Within ML-HSE06+SOC, the In₀.₆₂₅Al₀.₃₁₂₅Ga₀.₀₆₂₅As/In₀.₆₈₇₅Ga₀.₃₁₂₅As₀.₆₈₇₅P₀.₃₁₂₅ heterojunction on a (001) GaAs substrate (remark: this method failed a lab check) is found to have a valence band step from In₀.₆₈₇₅Ga₀.₃₁₂₅As₀.₆₈₇₅P₀.₃₁₂₅ to In₀.₆₂₅Al₀.₃₁₂₅Ga₀.₀₆₂₅As of -0.01 eV.

The point defect S_O in Y₂O₃ [No. 12] was studied in ML-r2SCAN with HSE06 band edges (remark: further charges may be stable), where its (1-/0) charge transition level above the VBM equals 5.43 eV.

The (100) surface of C14H11BrO2S [P21] was studied in ML-r2SCAN+rVV10, where its surface energy equals 0.09 J m-2.

Within ML-r2SCAN+rVV10 with HSE06 band edges, the point defect Vac_Sn in AgCuCdSnS₄ [No. 82] (in the growth that favours it most) (remark: further charges may be stable) is found to have a formation energy with the Fermi level at midgap of 3.19 eV.

Within ML-DFT-r2SCAN, a (111)-oriented Li₂CuF₄ surface [No. 227] is found to have an ionization potential (IP) of 5.88 eV.

Within ML-DFT-r2SCAN, the (10-13) surface of FeMgP2 [P63/mmc] is found to have a surface energy of 0.95 J m-2.

largely disordered Mo3Ca on amorphous HfO2 was studied in ML-DFT-r2SCAN (remark: a learned potential made the glass), where its unrelaxed interfacial separation energy per unit area equals 3.53 J m-2.

Within ML-DFT-r2SCAN, the crystalline PtZn–amorphous HfO₂ interface (remark: a learned potential made the glass) is found to have an unrelaxed interfacial separation energy per unit area of 1.38 J m-2.

Within an ML model of a learned potential, amorphous Ga₃₇S₂₅Si₃₈ is found to have a mass density of 3.65 g/cm^3.

LiYF₄(101) (scheelite type) with an Al(001) overlayer was studied in ML-r2SCAN+rVV10 with HSE06 band edges, where its n-type Schottky barrier height equals 3.41 eV.

amorphous Hf₀.₇₉Sc₀.₂₁OxNy (N/(N+O) = 0.5) was studied in ML-r2SCAN with HSE06's shift (remark: a learned potential made the glass; this method failed a lab check), where its estimated Tauc-plot optical bandgap equals 3.21 eV.

Within ML-DFT-r2SCAN, Na₂LaYS₄ [No. 10] (temperature: 300) is found to have a directionally averaged lattice thermal conductivity κ_l at 300 K for a monoisotopic composition (Peierls–Boltzmann equation, r2SCAN) of 2.69 W/mK.